Learned estimates of DFT results for materials that may not exist (not calculations)

* ordered Si0.5Sn0.5PdSe [#198]: ML-r2SCAN meta-GGA bulk modulus 94 GPa
* NpSn2Si2 [#139]: ML-r2SCAN meta-GGA bulk modulus 67 GPa